Estimated by a model fitted to DFT

With surrogate r2SCAN+rVV10, we obtain for P3121 IrGe4(0001) on Fd-3m TiW(100) [bcc (100)] a work per unit area to separate the interface into two free surfaces of 4.27 J/m². With surrogate r2SCAN+rVV10, we obtain for cubic YbHg(111) on top of monoclinic MgV2O6(001) (remark: this method failed a lab check: work of separation) a work per unit area to separate the interface into two free surfaces of 2.05 J/m². With surrogate r2SCAN+rVV10, we obtain for Cu(001) on Si-terminated V3Si(111) (remark: this method has passed no lab check, and failed one on pairs that react) a reversible work per unit area to separate the interface into two free surfaces of 3.33 J/m². Calculations on P6/mmm AlB2(0001) on P4/mmm K2PtCl4(001) with surrogate r2SCAN+rVV10 (remark: this method failed a lab check: work of separation) yield a work per unit area to separate the interface into two free surfaces of 0.22 J/m². Calculations on hexagonal Hf5Si3(0001) on top of cubic BeTe(111)A with surrogate r2SCAN+rVV10 (remark: this method failed a lab check: work of separation) yield a work per unit area to separate the interface into two free surfaces of 2.74 J/m². With surrogate r2SCAN+rVV10, we obtain for tetragonal Sn(100) on top of hexagonal Ni3N(10-11) a work per unit area to separate the interface into two free surfaces of 3.14 J/m². With surrogate r2SCAN+rVV10, we obtain for rhombohedral CsICl2(01-12) on top of hexagonal YCuO2(11-20) a work per unit area to separate the interface into two free surfaces of 0.6 J/m². Calculations on trigonal PtTe2(0001) on top of tetragonal Ba2OTe(001) with surrogate r2SCAN+rVV10 (remark: this method failed a lab check: work of separation) yield a work per unit area to separate the interface into two free surfaces of 0.41 J/m². Calculations on orthorhombic CdUO4(010) on top of monoclinic SrSiO3(11-1) with surrogate r2SCAN+rVV10 yield a work per unit area to separate the interface into two free surfaces of 0.94 J/m². With surrogate r2SCAN+rVV10, we obtain for cubic ScAl3(100) on top of trigonal CaMg2Bi2(0001) (remark: this method failed a lab check: work of separation) a work per unit area to separate the interface into two free surfaces of 1.11 J/m². With surrogate r2SCAN+rVV10, we obtain for cubic Fe4N(100) on top of cubic MgSe(100) (remark: this method failed a lab check: work of separation) a work per unit area to separate the interface into two free surfaces of 1.74 J/m². With surrogate r2SCAN+rVV10, we obtain for tetragonal MoB(001) on top of orthorhombic ScGe2(021) a work per unit area to separate the interface into two free surfaces of 2.66 J/m².